At the ML-HSE06 + spin-orbit coupling level, the junction between InxAl1−xP (x = 0.6875) and GaAs grown on ZnS0.125Se0.875(001) (remark: this method failed a lab check) shows a conduction band lineup (second layer measured from the first layer) of -0.2 eV.

At the ML-DFT-r2SCAN level, trigonal LiTaTiVC8(01-11) (P3m1, #156) shows an E_vac − E_F of 4.2 eV.

At the ML-DFT-r2SCAN level, the (301) surface of YNi9In2 (P4/mbm) shows an E_vac − E_F of 4.2 eV.

According to ML-DFT-r2SCAN, monoclinic Zr4Al2NiGe (Pm, #6) has a bare plasma frequency ω_pl of 3.0 eV.